Estimates, from a fitted model

Columns: ML-estimated volume per atom [Å³/atom]; ML-estimated ΔH_f [eV/atom]; ML-estimated melting point T_m [K]
Zr3Ge4F2 is 16.6, -1.56, 1600
Cs2As4O11 is 15.8, -1.63, 1100
Hg11Ag3Ga3In4S23 is 24, -0.45, 1100
CaSr2H6 (space group P-3m1) is 13.8, -0.61, 1200
Fe2.77Ga0.06O4 is 10.1, -1.71, 1700
Co2CaPO13 is 16.3, -1.22, 680
Mg7La4Si6 is 23, -0.54, 1600
Nb2Cs3AsS11 is 28, -0.95, 940
Sn7Ti21Mn8C12 is 13.4, -0.66, 1900
Li2Gd2MgSi4O12F2 is 11.6, -3.37, 1600
SmSb3Cu is 24, -0.59, 1200
CsC6Cl12O5F3 (space group P2_1/c) is 21, -0.90, 250
Li5H15C15Cl5F3O3 (space group Cm) is 11.7, -0.67, 450
Si6CoH5Br3F3 is 18.6, -0.87, 480
Hf4H9BrON is 10.4, -1.02, 1200
In6I2N2O5 is 18.7, -1.17, 1500
NiNd4Sb2S10 is 22, -1.52, 1400
Hf3F2 is 16.2, -1.95, 1900
Ti2Li2SrSi4O14 is 11.5, -3.13, 1500
Mg3N is 16.9, -0.48, 1200
Yb3NaF10 is 12.6, -4.06, 1400
Na2ZnO2 is 13.5, -1.64, 1200
ZnCsPS4 is 27, -0.95, 1000
La3Sn2S8Cl is 24, -1.67, 1400